Surrogate-model predictions

Crystal & Case & Theory & Association energy (positive if bound) for Fermi level at the host's own trapped hole's level [eV] \\
\hline
baddeleyite-type HfO$_{2}$ & Na atom occupying a Hf lattice site neighboring an O vacancy defect & estimated DFT-HSE06 & 0.43 \\